Estimates from a network trained on simulations for materials that may not exist (not first-principles results).

Ag3ScO3 [P21/c], 300 K by ML-r2SCAN → lattice thermal conductivity κl in the absence of isotopic disorder 1.67 W/(m K)
AlZnCrSe4 [R-3m] by ML-r2SCAN+D4 → direction-averaged phonon thermal conductivity of the isotopically pure crystal at 300 K from the Boltzmann transport equation with r2SCAN 8.9 W/(m K)
Sr2BiBO5 [Ima2], 300 K by ML-r2SCAN+U → lattice thermal conductivity κl in the absence of isotopic disorder 1.56 W/(m K)
BiCuCl4 [I41/a], at 300 K by ML-r2SCAN → lattice thermal conductivity κl in the absence of isotopic disorder 0.70 W/(m K)
Sc2Cu2TeS3 [P21/c] by ML-r2SCAN → direction-averaged phonon thermal conductivity of the isotopically pure crystal at 300 K from the Boltzmann transport equation with r2SCAN 1.88 W/(m K)
BaCa2As2 [P-3m1], 300 K by ML-r2SCAN+rVV10 → lattice thermal conductivity κl in the absence of isotopic disorder 3.8 W/(m K)
LiLa2ScO6 [R-3], at 300 K by ML-r2SCAN+U → lattice thermal conductivity κl in the absence of isotopic disorder 2.03 W/(m K)
Ba10(AsO4)6S [R3c], 300 K by ML-r2SCAN → lattice thermal conductivity κl in the absence of isotopic disorder 0.64 W/(m K)
Ca3SnO4 [Amm2], at 300 K by ML-r2SCAN → lattice thermal conductivity κl in the absence of isotopic disorder 5.7 W/(m K)
SrTi6CdPd6O26 [P-1] by ML-r2SCAN → direction-averaged phonon thermal conductivity of the isotopically pure crystal at 300 K from the Boltzmann transport equation with r2SCAN 4.3 W/(m K)
BiAs2S4 [P1] by ML-r2SCAN+rVV10 → direction-averaged phonon thermal conductivity of the isotopically pure crystal at 300 K from the Boltzmann transport equation with r2SCAN 0.63 W/(m K)
Tl2ZrTe3 [C2/m], at 300 K by ML-r2SCAN+rVV10 → lattice thermal conductivity κl in the absence of isotopic disorder 0.64 W/(m K)
TlHCO2 (thallium formate) [Pmmm], 300 K by ML-r2SCAN → lattice thermal conductivity κl in the absence of isotopic disorder 0.83 W/(m K)
RaFe2S4 [I4/m], 300 K by ML-r2SCAN → lattice thermal conductivity κl in the absence of isotopic disorder 2.82 W/(m K)
CoSrGa4O8 [Imm2], 300 K by ML-r2SCAN → lattice thermal conductivity κl in the absence of isotopic disorder 2.42 W/(m K)
Ba3SrAu4O6F2 [P-1], 300 K by ML-r2SCAN → lattice thermal conductivity κl in the absence of isotopic disorder 1.32 W/(m K)
K2Cd3Te4 [Pnma], 300 K by ML-r2SCAN+rVV10 → lattice thermal conductivity κl in the absence of isotopic disorder 0.41 W/(m K)
Bi3AsTe3S3 [Cm] by ML-r2SCAN → direction-averaged phonon thermal conductivity of the isotopically pure crystal at 300 K from the Boltzmann transport equation with r2SCAN 0.97 W/(m K)
Zn3In2Te6 [C2], temperature: 300 by ML-r2SCAN+rVV10 → direction-averaged phonon thermal conductivity of the isotopically pure crystal at 300 K from the Boltzmann transport equation with r2SCAN 4.0 W/(m K)
BaSrLa2P2Se2 [P21], 300 K by ML-r2SCAN → lattice thermal conductivity κl in the absence of isotopic disorder 3.6 W/(m K)
PbSn5Br12 [C2/m], 300 K by ML-r2SCAN+rVV10 → lattice thermal conductivity κl in the absence of isotopic disorder 0.52 W/(m K)
ZnMnTeGe [R3m], 300 K by ML-r2SCAN+rVV10 → lattice thermal conductivity κl in the absence of isotopic disorder 7.3 W/(m K)
LiCuMgSiS4 [I-4] by ML-r2SCAN+rVV10 → direction-averaged phonon thermal conductivity of the isotopically pure crystal at 300 K from the Boltzmann transport equation with r2SCAN 6.3 W/(m K)
Ge2TeS [R-3m], temperature: 300 by ML-r2SCAN → direction-averaged phonon thermal conductivity of the isotopically pure crystal at 300 K from the Boltzmann transport equation with r2SCAN 1.66 W/(m K)